# Estimates from a network trained on simulations

- amorphous Ti0.7As0.3O2.15 on GaN: ML-r2SCAN with hybrid band edges (remark: a learned potential made the glass; this method failed a lab check) electron barrier 1.02 eV
- a-Y0.9In0.1O1.5/SiGe3 heterojunction: ML-r2SCAN with hybrid band edges (remark: a learned potential made the glass; this method failed a lab check) electron barrier 1.77 eV